Estimated by a model fitted to DFT

With ML-HSE06, we obtain for substitutional S on the C site next to K on the C sublattice in 4H-SiC a binding energy of the 0 complex of 1.85 eV.
Calculations on the 1NN complex of the Lu_Hf substitutional defect with a single Mg atom replacing Hf in polar orthorhombic HfO2 with ML-HSE06 yield a binding energy (positive if they attract) (Fermi level at the host's own trapped hole's level) of 0.77 eV.